Rough figures, taken from calculations and perturbed at random

Si on Hf's site next to W on Hf's site in monoclinic HfO2 [P21/c] was studied in approximate hybrid DFT (HSE06) (remark: some electrons of Si_Hf–W_Hf(-3) may be the host's own; some electrons of Si_Hf(-2) may be the host's own), where its E_bind for (Si_Hf–W_Hf) (q = -3) from Si_Hf (q = -2) + W_Hf (q = -1) (positive if bound) equals -0.69 eV.